Task: estimate the ML-r2SCAN result for Co3FeO4 (I-42m).
Answer: reflectivity (650 nm) 18.5 %